Output of a DFT surrogate for known or invented materials:

ZnSnTe2Au16Se2 (C2/m, No. 12)
functional: ML-r²SCAN
absorptive part of the interband relative permittivity at 0.5 eV: 75

Y3Zn15In14 (P2/m, No. 10)
functional: ML-r²SCAN
absorptive part of the interband relative permittivity at 0.5 eV: 138

LaPtIn3 (Cmmm)
functional: ML-r²SCAN
absorptive part of the interband relative permittivity at 0.5 eV: 47

Ba2Ir2Ga (C2/c, No. 15)
functional: ML-r²SCAN
absorptive part of the interband relative permittivity at 0.5 eV: 27